Formula	Symmetry	Theory	Remark	Estimated electronic band gap [eV]
KLa2NS2	I4/mmm	ML-r²SCAN	-	1.1
Li7Mn20Te40	P1, no. 1	ML-r2SCAN+U	-	0.0
CeRh6Ge4	P-6m2, no. 187	ML-r²SCAN	-	0.0
Cs2KLuAs2	Ibam, no. 72	ML-r2SCAN+rVV10	-	1.4
Ag5InGe	P21/m	ML-r²SCAN	-	0.0
HfTi4Ta3N8	R-3m, no. 166	ML-r²SCAN	-	0.0
Sc4Ni2Ir	R-3m, no. 166	ML-r²SCAN	-	0.0
Tl3InSbCl7	P4mm, no. 99	ML-r2SCAN+rVV10	-	2.0
LaCr2S4	Pnma, no. 62	ML-r²SCAN	-	0.0
Ge2Pd4Au2S3	Pna21	ML-r²SCAN	-	0.0
W6Bi2Se6S9	C2/c, no. 15	ML-TASK	-	1.1
Po2PtIn2S6	P-3	ML-r2SCAN+rVV10	-	0.6
K18BiP5	P-6m2, no. 187	ML-r2SCAN+rVV10	-	0.4
Rb4HgSe3	Cc, no. 9	ML-r2SCAN+rVV10	-	1.8
SmCrCoSi2	Pmn21, no. 31	ML-r²SCAN	4f levels left out	0.0
ScPdAuZn	P21	ML-r²SCAN	-	0.0